Approximate values from a learned model (not first-principles results):

ML-r2SCAN+rVV10 with HSE06 band edges run on graphite/1L-ZrS3 (remark: this method failed a lab check) finished: Schottky barrier to the conduction band = 0.16 eV
ML-r2SCAN+rVV10 with HSE06 band edges run on monolayer arsenene on CoSi2(111) (remark: this method failed a lab check) finished: Schottky barrier to the conduction band = 0.83 eV
ML-r2SCAN+rVV10 with HSE06 band edges run on Cr(110)/1L-ZrNCl (remark: this method failed a lab check) finished: Schottky barrier to the conduction band = -0.08 eV
ML-r2SCAN+rVV10 with HSE06 band edges run on Al(100)/1L-SnS2 (remark: this method failed a lab check) finished: Schottky barrier to the conduction band = 0.71 eV
ML-r2SCAN+rVV10 with HSE06 band edges run on CoSi2(111)/1L-BiOBr (remark: this method failed a lab check) finished: Schottky barrier to the conduction band = 0.07 eV
ML-r2SCAN+rVV10 with HSE06 band edges run on ZrSiS/1L-h-BN (remark: this method failed a lab check) finished: Schottky barrier to the conduction band = 3.70 eV
ML-r2SCAN+rVV10 with HSE06 band edges run on VS2/1L-BiOBr (remark: this method failed a lab check) finished: Schottky barrier to the conduction band = 0.79 eV
ML-r2SCAN+rVV10 with HSE06 band edges run on AuAl2(111)/1L-SnS (remark: this method failed a lab check) finished: Schottky barrier to the conduction band = 0.85 eV
ML-r2SCAN+rVV10 with HSE06 band edges run on HfSiS/1L-MoSSe (S side down) (remark: this method failed a lab check) finished: Schottky barrier to the conduction band = 0.48 eV
ML-r2SCAN+rVV10 with HSE06 band edges run on Ti2CCl2/1L-SnS2 (remark: this method failed a lab check) finished: Schottky barrier to the conduction band = 0.25 eV
ML-r2SCAN+rVV10 with HSE06 band edges run on Nb(100)/1L-MoTe2 (remark: this method failed a lab check) finished: Schottky barrier to the conduction band = 0.66 eV
ML-r2SCAN+rVV10 with HSE06 band edges run on Ir(100)/1L-PdSe2 (remark: this method failed a lab check) finished: Schottky barrier to the conduction band = 1.02 eV
ML-r2SCAN+rVV10 with HSE06 band edges run on Tl(0001)/1L-MoSe2 (remark: this method failed a lab check) finished: Schottky barrier to the conduction band = 0.36 eV
ML-r2SCAN+rVV10 with HSE06 band edges run on Ru(10-10)/1L-GaTe (remark: this method failed a lab check) finished: Schottky barrier to the conduction band = 0.83 eV
ML-r2SCAN+rVV10 with HSE06 band edges run on monolayer WS2 on Tl(0001) (remark: this method failed a lab check) finished: Schottky barrier to the conduction band = 0.28 eV
ML-r2SCAN+rVV10 with HSE06 band edges run on WSi2(110)/1L-GeS (remark: this method failed a lab check) finished: Schottky barrier to the conduction band = 0.89 eV
ML-r2SCAN+rVV10 with HSE06 band edges run on monolayer SnSe on RuAl(110) (remark: this method failed a lab check) finished: Schottky barrier to the conduction band = 0.69 eV
ML-r2SCAN+rVV10 with HSE06 band edges run on monolayer α-In2Se3 (octahedral In down) on 1T-TaS2 (remark: this method failed a lab check) finished: Schottky barrier to the conduction band = 0.01 eV
ML-r2SCAN+rVV10 with HSE06 band edges run on Cd(10-10)/1L-BiOCl (remark: this method failed a lab check) finished: Schottky barrier to the conduction band = -0.29 eV
ML-r2SCAN+rVV10 with HSE06 band edges run on TiTe2/1L-MoSi2N4 (remark: this method failed a lab check) finished: Schottky barrier to the conduction band = 1.36 eV
ML-r2SCAN+rVV10 with HSE06 band edges run on Cd(10-10)/1L-BiOI (remark: this method failed a lab check) finished: Schottky barrier to the conduction band = -0.42 eV
ML-r2SCAN+rVV10 with HSE06 band edges run on HfTe2/1L-arsenene (remark: this method failed a lab check) finished: Schottky barrier to the conduction band = 1.27 eV
ML-r2SCAN+rVV10 with HSE06 band edges run on Os(10-10)/1L-PtS2 (remark: this method failed a lab check) finished: Schottky barrier to the conduction band = 1.52 eV
ML-r2SCAN+rVV10 with HSE06 band edges run on Pb(111)/1L-MoSSe (S side down) (remark: this method failed a lab check) finished: Schottky barrier to the conduction band = 0.24 eV
ML-r2SCAN+rVV10 with HSE06 band edges run on monolayer MoSSe (S side down) on Rh(100) (remark: this method failed a lab check) finished: Schottky barrier to the conduction band = 0.75 eV
ML-r2SCAN+rVV10 with HSE06 band edges run on MoSi2(110)/1L-HfS2 (remark: this method failed a lab check) finished: Schottky barrier to the conduction band = 0.27 eV
ML-r2SCAN+rVV10 with HSE06 band edges run on Pt(111)/1L-PdS2 (remark: this method failed a lab check) finished: Schottky barrier to the conduction band = 0.79 eV
ML-r2SCAN+rVV10 with HSE06 band edges run on monolayer ZrSe2 on Cd(0001) (remark: this method failed a lab check) finished: Schottky barrier to the conduction band = 0.21 eV
ML-r2SCAN+rVV10 with HSE06 band edges run on Bi(0001)/1L-BiOCl (remark: this method failed a lab check) finished: Schottky barrier to the conduction band = -0.16 eV
ML-r2SCAN+rVV10 with HSE06 band edges run on Td-MoTe2/1L-GeS (remark: this method failed a lab check) finished: Schottky barrier to the conduction band = 1.64 eV
ML-r2SCAN+rVV10 with HSE06 band edges run on Ag(100)/1L-WSSe (Se side down) (remark: this method failed a lab check) finished: Schottky barrier to the conduction band = 0.76 eV
ML-r2SCAN+rVV10 with HSE06 band edges run on NbN(100)/1L-WSi2N4 (remark: this method failed a lab check) finished: Schottky barrier to the conduction band = 0.07 eV